However they are worded, all statements below give machine-learned estimates of the named method's results, not calculations or measurements. Some random noise has been added.

According to surrogate HSE06, the binding energy E$_b$ for neutral defects (positive if bound) for Ti on Ge's site next to interstitial Co in diamond-cubic Ge (Fd-3m) equals 1.3 eV.
The surrogate HSE06 data give the pair binding energy (> 0 is attractive) for neutral defects for the scandium–niobium complex (Sc_Ge–Nb_i) in zincblende Si0.5Ge0.5 (F-43m, ordered alloy phase) as 2.2 eV.
[surrogate r2SCAN] The dopant segregation energy (positive if the dopant prefers the semiconductor interior to every interface site) for the Te-on-Ge substitution located at the Ge(100)/GdSi (FeB type) boundary (remark: an idealized interface) is -4.2 eV.
This section concerns ZrO2(100) (polar orthorhombic hafnia structure) coated with TiN(001), with an amount of H equivalent to 0.38 ML at the boundary (remark: this method failed a lab check: a work of adhesion's change between two substrates), whose relaxed interfacial work of separation in surrogate r²SCAN+rVV10 is 1.55 J/m^2.
The entry for an interface holding 9.0 atoms of F per square nanometre between Na(110) and Si-terminated CoSi(111) (FeSi structure) (remark: not checked against measurements) records the surrogate r2SCAN interfacial work of separation (both surfaces relaxed, impurity retained by the one that binds it more strongly) as about 1.5 J/m^2.
In the surrogate HSE06 description of the Naᵢ–Sb_{Ti} complex in tetragonal SrTiO₃ (No. 140), the Eb for neutral defects (energy released on pairing) is 0.3 eV.
For the interfacial work of separation (both surfaces relaxed, impurity retained by the one that binds it more strongly) of a film of Pt(001) on ZrSiO4(100) (zircon structure) with O at an areal density of 3.2 nm^-2 at the interface (remark: not checked against measurements), surrogate r2SCAN yields about 0.79 J/m^2.
The predicted binding energy (neutral defects, positive = bound) for Ti in an interstitial position complexed with Nb in an interstitial position in Ge (germanium), using surrogate HSE06, is about 1.3 eV.
According to surrogate HSE06, the E_bind (neutral defects, energy released on pairing) for the F-Au pair (F_Se–Au_Zn) in cubic SeZn equals about 2.43 eV.
Surrogate r2SCAN predicts the interface segregation energy (referenced to the dopant inside the semiconductor, negative if the best interface site attracts it) for the C interstitial placed at the ZrGe (FeB type)-on-Si(111) interface (remark: an idealized interface) to be about -2.77 eV.
The Eb (neutral defects, > 0 is attractive) for Se-site C paired with an interstitial Pt atom (C(Se)–Pt(i)) in cubic zinc selenide, according to surrogate HSE06, is 3.1 eV.
In the surrogate r2SCAN description of the Te-on-Si substitution at the boundary between Si(100) and a film of a-Zr0.9Al0.1O1.95 (remark: an idealized interface; a learned potential made the glass), the minimum segregation energy (interface minus semiconductor interior, at the most favourable site) is -1.0 eV.
Entry for Re on the W sublattice paired with the Si-on-W substitution at nearest-neighbour distance in 1L WSe2: surrogate HSE06 binding energy (drop in energy from two distant neutral defects to one neutral pair) = 0.8 eV.
The table lists the surrogate HSE06 binding energy of the complex for neutral pair from neutral constituents (energy cost of separating the pair) for substitutional Na on the Mo site neighboring substitutional Sc on the Mo site in molybdenite (MoS2) (P6_3/mmc, #194) as 0.4 eV.
What does surrogate r²SCAN+rVV10 give for the relaxed work of separation (impurity left on the energetically preferred surface) of the interface between Au(001) and Ga2O3(010) (β-gallia structure) containing Mn at an areal density of 10.2 nm^-2 (remark: this method failed a lab check: a work of adhesion's change between two substrates)? about 2.8 J/m^2.
Entry for N-terminated TaN(0001) (tungsten carbide structure) coated with In(101), with 10.5 atoms of Cl per square nanometre at the boundary (remark: this method has passed no lab check, and failed one on pairs that react): surrogate r²SCAN+rVV10 separation energy per unit area (after relaxation, impurity kept on the side that minimizes the energy) = 0.4 J/m^2.
Note on the Cl–O complex (ClS–OS) in zinc-blende ZnS (F-43m, No. 216): binding energy of the complex for neutral defects (energy released on pairing) with surrogate HSE06 is 0.91 eV.
